Surrogate-model predictions

crystal & theory & remark & result \\
\hline
β′-TaRu (111) on top of rock-salt MgO (100) & ML-predicted r²SCAN+rVV10 & this method failed a lab check: work of separation & work of separation (WoS) 1.29 J m⁻² \\
Fm-3m Ir(100) on Pm-3m ErMg(111) & ML-predicted r²SCAN+rVV10 & - & work of separation (WoS) 4.69 J m⁻² \\
CsCl-type TbZn (111) on top of hexagonal ZrB$_2$ (11$\bar{2}$0) & ML-predicted r²SCAN+rVV10 & - & work of separation (WoS) 3.19 J m⁻² \\
Fm-3m Pb(111) on P6/mmm YbSi2(11-20) & ML-predicted r²SCAN+rVV10 & - & work of separation (WoS) 1.09 J m⁻² \\
hexagonal LiPd (10$\bar{1}$0) on top of rhombohedral AlF$_3$ (0001) & ML-predicted r²SCAN+rVV10 & this method failed a lab check: work of separation & work of separation (WoS) 1.4 J m⁻² \\
6H SiC (0001)A on top of hexagonal AlN (0001)B & ML-predicted r²SCAN+rVV10 & - & work of separation (WoS) 7.04 J m⁻² \\
orthorhombic V$_3$B$_4$ (001) on top of cubic LaTe (100) & ML-predicted r²SCAN+rVV10 & - & work of separation (WoS) 2.22 J m⁻² \\
P4/mbm Mo3B2(110) on Cmcm BaPd(010) & ML-predicted r²SCAN+rVV10 & - & work of separation (WoS) 1.81 J m⁻² \\
cubic Co$_2$MnGa (110) on top of fcc Au (111) & ML-predicted r²SCAN+rVV10 & - & work of separation (WoS) 2.97 J m⁻² \\
Sn (100)–Ti-terminated aluminium diboride-type TiB$_2$ (0001) interface & ML-predicted r²SCAN+rVV10 & this method has passed no lab check, and failed one on pairs that react & interfacial cleavage energy 3.61 J m⁻² \\
Tl (0001)–orthorhombic perovskite-type NaTaO$_3$ (010) interface & ML-predicted r²SCAN+rVV10 & this method failed a lab check: a work of adhesion's change between two substrates & interfacial cleavage energy 0.47 J m⁻² \\
R-3m PtCoO2(01-12) on I4/mmm ZrH2(101) & ML-predicted r²SCAN+rVV10 & - & work of separation (WoS) 2.75 J m⁻² \\